These calculated values have been blurred a little, so none is exact

approximate HSE06 predicts that C on O's site next to C on O's site in HfZrO4 (space group Pc) (an ordered alloy) (remark: a level of C_O–C_O may be missing) has a binding energy (positive if they attract) (C_O(0) + C_O(+2) → C_O–C_O(+2)) of 5.57 eV.
approximate HSE06 predicts that a V_Zn vacancy next to interstitial H in InGaZnO4 (space group P2/m) (an ordered alloy) (remark: the host may rearrange around v_Zn–H_i(+2); a lower state of v_Zn–H_i(+2) may be missing; the host may rearrange around v_Zn(+1); a lower state of v_Zn(+1) may be missing) has a binding energy for E_F pinned at the valence band's top of 0.58 eV.
approximate HSE06 gives the Ge_Al-Li_Al complex in wurtzite AlN (space group P63mc) a charge-conserving binding energy for Ge_Al(+1) + Li_Al(0) → Ge_Al–Li_Al(+1) of -0.06 eV.
approximate r2SCAN gives Br on interstitial sites in the -1 charge state in 3C-SiC (remark: The final single points moved r2SCAN's barrier by -0.14 eV, so it depends on the k-points, or on which electronic state a run finds) a hopping barrier for long-range diffusion (in all three dimensions) of 1.43 eV.
approximate HSE06 predicts that a single Mg atom replacing Al adjacent to substitutional C on the O site in α-Al2O3 (remark: C_O–Mg_Al(-3) has rearranged away from the named sites) has a location of ε(-2/-3) above the valence band edge of 5.14 eV.
approximate HSE06 gives Li at a site normally held by Ga and C substituting for O side by side in β-Ga2O3 (space group C2/m) (remark: C_O–Li_Ga(-1) has rearranged away from the named sites) a +2/-1 level, VBM-referenced of 3.24 eV.
approximate HSE06 predicts that Mg on B's site next to a vacancy of B in h-BN (space group P63/mmc) (remark: Mg_B–v_B(+1) can rearrange into a lower defect; Mg_B–v_B(0) can rearrange into a lower defect; Mg_B–v_B(0) has rearranged away from the named sites; Mg_B–v_B can rearrange into a lower defect) has a E(+1/0) − E_VBM of 1.2 eV.
approximate HSE06 gives Mg-site Be with an adjacent Mg vacancy, q = -2 in MgO (rock-salt) a migration barrier (in all three dimensions) of 1.86 eV.
approximate HSE06 gives a Hf_In substitution paired with substitutional magnesium on the indium sublattice in bixbyite In2O3 a binding energy of the neutral pair of 2.11 eV.
approximate HSE06 gives C on S's site next to Re on Mo's site in 2H-MoS2 (space group P63/mmc) (remark: the donor level of Re_Mo is probably too deep) a binding energy, neutral complex from neutral partners of 1.15 eV.
approximate HSE06 gives the Mg_Ga-Ga_i complex in wurtzite GaN (remark: Mg_Ga–Ga_i(+2) has rearranged away from the named sites) a charge-neutral pair binding energy of 5.27 eV.
approximate HSE06 gives the Y_Hf-Zr_Hf complex in monoclinic HfO2 (space group P21/c) (remark: the host may rearrange around Y_Hf(+1)) a complex binding energy with E_F at the host's own trapped hole's level of -0.06 eV.
approximate HSE06 predicts that a complex of a C_O substitution and a vacant O site in α-quartz SiO2 (remark: C_O–v_O(0) has rearranged away from the named sites) has a E_B (neutral) of 1.17 eV.
approximate r2SCAN gives Sc hopping via vacancies in ZrO2 (space group P21/c) (monoclinic, on Zr's site, paired with a vacancy of Zr, charge -5) (remark: The guest and the vacancy have formal charges of one sign, so they may repel, and be kept together only by the definition) a migration barrier (along [0 0 1]) of 1.98 eV.
approximate HSE06 gives Pd migration by the interstitial mechanism in La2O3 (space group P-3m1) (hexagonal, charge 0) a diffusion barrier (within the (0 0 1) plane) of 0.11 eV.
approximate r2SCAN gives Ca in interstitial configuration with charge +2 in SiGe (ordered zinc-blende) a migration energy (in all three dimensions) of 2.02 eV.
approximate HSE06 gives a complex of C at a P site and Zn at an In site in zinc-blende InP a charge-neutral pair binding energy of -0.35 eV.
approximate r2SCAN gives Cl on interstitial sites in the -1 charge state in GeO2 (space group P3121) (α-quartz) a kinetic barrier to long-range diffusion (along [0 0 1]) of 0.11 eV.
approximate HSE06 gives a single Mg atom replacing Al immediately neighbouring Hf substituting for Al in rhombohedral perovskite LaAlO3 a +2/+1 level relative to the VBM of 0.41 eV.
approximate HSE06 predicts that a complex of B in place of one Si atom and La replacing a Hf atom in zircon-type HfSiO4 (remark: the host may rearrange around B_Si–La_Hf(+1)) has a binding energy for B_Si(+1) + La_Hf(0) → B_Si–La_Hf(+1) of 1.2 eV.
approximate HSE06 predicts that a vacancy left by a missing Si atom in the first coordination shell of the N monovacancy in Si2N2O (space group Cmc21) (remark: v_N–v_Si can rearrange into a lower defect; v_N can rearrange into a lower defect; a lower state of v_Si(+1) may be missing; v_Si can rearrange into a lower defect) has a binding energy (positive if they attract) (v_N(+1) + v_Si(+1) → v_N–v_Si(+2)) of 1.42 eV.
approximate r2SCAN gives Si_int [0] in Cu2O (space group Pn-3m) (cuprite) (remark: The search reached its limit of time before it had tried every likely hop, so a lower path is likelier than usual; The lowest form's or the saddle's largest moves, in the smaller cell and then in HSE06, add up to over 0.8 Å, so HSE06's value is less sure) a diffusion barrier (in all three dimensions) of 2.61 eV.
approximate HSE06 predicts that Sn in place of one Si atom paired with a Ni atom at an interstitial site in diamond cubic Si (space group Fd-3m) (remark: Sn_Si–Ni_i(0) is lower with its parts further apart) has a ε(+1/0) above the valence band maximum of 0.37 eV.
approximate r2SCAN gives S_As + V_As complex [0] in BAs (space group F-43m) (zinc-blende) (remark: In r2SCAN the search met a form with two or more host atoms on other elements' sites, 4.0 eV under the path's top; The program warned of excitonic_instability at the lowest form or on the highest hop, so an electronic state may not be the lowest; At the highest saddle the closed shell isn't the lowest electronic state) a migration barrier (in all three dimensions) of 6.72 eV.
approximate HSE06 gives the As_Te-As_Te complex in zinc-blende CdTe (remark: a lower state of As_Te–As_Te(+1) may be missing) an energy of the +2/+1 transition above the valence band top of 0.04 eV.